Machine-learning estimates, not calculations

{"formula": "Fm-3m Ag(100) on I4/mmm MoSi2(101)", "xc": "estimated r2SCAN+rVV10", "work of separation [J/m²]": 2.38}
{"formula": "LiPd(10-11) (P-6m2) with a Ti3Al(10-10) (P6_3/mmc) overlayer", "xc": "estimated r2SCAN+rVV10", "work of separation [J/m²]": 3.25}
{"formula": "P6/mmm LaCu2(0001) on Pm-3m HfIr3(111)", "xc": "estimated r2SCAN+rVV10", "work of separation [J/m²]": 3.53}
{"formula": "Ni(100) (Fm-3m) with a CoB(001) (Pnma) overlayer", "xc": "estimated r2SCAN+rVV10", "work of separation [J/m²]": 4.46}
{"formula": "As2Se3(010) (P2_1/c) with an AlInAs2(112) (P-4m2) [zincblende (110)] overlayer", "xc": "estimated r2SCAN+rVV10", "work of separation [J/m²]": 0.4}
{"formula": "Cd(0001) deposited on OsO2(110)", "xc": "estimated r2SCAN+rVV10", "remark": "this method has passed no lab check, and failed one on pairs that react", "work of separation [J/m²]": 1.34}
{"formula": "CdSnP2(100) (I-42d) with a PaAs2(001) (P4/nmm) overlayer", "xc": "estimated r2SCAN+rVV10", "remark": "this method failed a lab check: work of separation", "work of separation [J/m²]": 1.09}
{"formula": "CuBSe2(101) (I-42d) with a Ge(110) (Fd-3m) overlayer", "xc": "estimated r2SCAN+rVV10", "work of separation [J/m²]": 1.23}